Machine-learning estimates, not calculations

At the surrogate r2SCAN+rVV10 level, Cu(111) on B-ended YB2(0001) (aluminium diboride structure) (remark: this method has passed no lab check, and failed one on pairs that react) shows a work of separation (WoS) of 4.51 J m⁻².
According to surrogate r2SCAN+rVV10, a film of P4/mmm FePt(001) on Pm3̄m ThTe(111) has a work of interfacial separation of 3.39 J m⁻².
At the surrogate r2SCAN+rVV10 level, I41md NbP(101) on P63/mmc CuScO2(10-10) (remark: this method failed a lab check: work of separation) shows a work of interfacial separation of 1.42 J m⁻².
At the surrogate r2SCAN+rVV10 level, I4/mcm Mo5Si3(110) on Pm-3m BaMoO3(111) shows a work of interfacial separation of 2.95 J m⁻².
According to surrogate r2SCAN+rVV10, a film of P6₃/mmc Re(0001) on P4₂/mnm RuO₂(100) has a work of interfacial separation of 3.35 J m⁻².
At the surrogate r2SCAN+rVV10 level, Fm-3m Cu(100) on Fddd TiGe2(111) shows a work of interfacial separation of 2.56 J m⁻².
At the surrogate r2SCAN+rVV10 level, a film of R3̄ Mo₃Te₄(101̄1) on Pbcn Mo₂C(111) shows a work of interfacial separation of 2.32 J m⁻².
At the surrogate r2SCAN+rVV10 level, a film of Pa3̄ PdSb₂(110) on Fm3̄m SrSe(100) (remark: this method failed a lab check: work of separation) shows a work of interfacial separation of 0.62 J m⁻².
At the surrogate r2SCAN+rVV10 level, a film of Cmcm Ta₃N₅(110) on P2/c GdTaO₄(001) shows a work of interfacial separation of 1.43 J m⁻².
At the surrogate r2SCAN+rVV10 level, a film of Fm3̄m Au(110) on P2₁/m ZrTe₃(001) shows a work of interfacial separation of 1.28 J m⁻².
According to surrogate r2SCAN+rVV10, a film of P4/mbm Nb₃B₂(110) on P6₃/mmc Zr(0001) has a work of interfacial separation of 5.1 J m⁻².
At the surrogate r2SCAN+rVV10 level, a film of P6/mmm YB₂(101̄0) on I4/mmm Pt₂Si(100) shows a work of interfacial separation of 3.99 J m⁻².